# Values estimated by a neural network for real and hypothetical materials

AgMgInSe3 (Cm), Ag vacancy (V_Ag), in the growth limit that most favours this defect by ML-r2SCAN+rVV10 with HSE06 band edges (remark: further charges may be stable) → defect formation energy E^f for a mid-gap Fermi level 0.34 eV
CuBeGaSeS2 (Cc), Cu-on-Ga antisite (Cu_Ga), in the growth limit that most favours this defect by ML-r2SCAN+rVV10 with HSE06 band edges (remark: further charges may be stable) → defect formation energy E^f for a mid-gap Fermi level -0.15 eV